Estimated by a model fitted to DFT

fluorite CaF2, nearest-neighbor pair of an extra, interstitial F atom and an extra, interstitial Cu atom by surrogate HSE06 (remark: shallow levels aren't counted) => transition level above valence band (+2/+1) 1.5 eV
CdTe (F-43m), migration of interstitial B, zinc-blende, charge -1 by ML-HSE06 => migration barrier 0.9 eV
monoclinic HfO2, nearest-neighbor pair of a copper interstitial and phosphorus at an oxygen site by ML-predicted HSE06 => complex binding energy for total charge 0 1.14 eV
wurtzite gallium mononitride (P6₃mc, hexagonal), interstitial Ga neighboring vanadium at an interstitial site by estimated HSE06 => E_bind (Gaᵢ (q = +1) + vanadiumᵢ (q = +1) → (Gaᵢ–vanadiumᵢ) (q = +2), positive means attraction) 0.85 eV
zinc-blende ZnSe, Al occupying one Zn site directly beside C occupying one Zn site by surrogate HSE06 (remark: shallow levels aren't counted) => E_C − ε(+3/+1) 1.49 eV
litharge-type SnO, first-neighbour pair formed by P occupying one Sn site and K on the Sn sublattice by estimated HSE06 => binding energy evaluated at mid-gap 0.7 eV
Au (Fm-3m), substitutional Zr on the Au sublattice diffusing with a Au vacancy, fcc by estimated r2SCAN => activation energy for migration 1.11 eV
hexagonal La2O3 (P-3m1), Be at a site normally held by La paired with the C-on-La substitution at nearest-neighbour distance by estimated HSE06 (remark: shallow levels aren't counted) => transition level above valence band (+3/+2) 0.5 eV
2H-MoS2 (P63/mmc), nearest-neighbour pair of a single Cl interstitial and an empty S lattice site by ML-estimated HSE06 => energy released by the reaction v_S(-1) + Cl_i(0) → v_S–Cl_i(-1) 2.05 eV
wurtzite AlN (P63mc), Ti occupying one Al site paired with Mn occupying one Al site at nearest-neighbour distance by ML-estimated HSE06 => binding energy, neutral complex from neutral partners 2.04 eV
α-quartz SiO2, Nb-on-Si substitution directly beside substitutional Zr on the Si site by estimated HSE06 => reaction energy gain for Nb_Si(+1) + Zr_Si(0) → Nb_Si–Zr_Si(+1) 0.13 eV
rutile TiO2, As on O's site next to a vacancy of O by ML-HSE06 => complex binding energy, As_O(-1) + v_O(0) → As_O–v_O(-1) 0.4 eV